Estimates, from a fitted model

# ML-estimated Debye temperature θ_D [K]; ML-estimated Young's modulus [gigapascals]; ML-estimated bulk modulus B [gigapascals]
Ti0.6La0.4SnRh | 282 138 125
Nd3Pd4Si4 | 287 119 119
SrZnAsF | 323 83 62
Ca0.3Sr0.7 | 160 15.1 13.8
MnH9Br3N2O2 | 248 24.4 21.6
Nb2.39Mg0.61 | 267 104 141
Ti2W | 270 121 153
Hf0.43Ta0.57 | 181 111 138
ZrSb12Ir4 | 260 152 113
Eu2Zn2Sb3 | 207 63 43.2
TiI4O12 | 279 62 39.0
Rb2MgInF7 | 332 73 53
Mg3Co | 400 79 59
Sn3.96In0.04As3 | 234 79 49.5
Hf1.61Ni2Sn1.39 | 312 191 152
Nd4(SnS4)3 | 291 86 75